Formula & Theory & VBM of HfO$_2$ relative to RbCl [eV] \\
\hline
HfO$_2$(100) [P4$_2$/nmc] on RbCl(100) [Fm$\bar{3}$m] & ML-r²SCAN+rVV10 with HSE06 band edges & 0.8 \\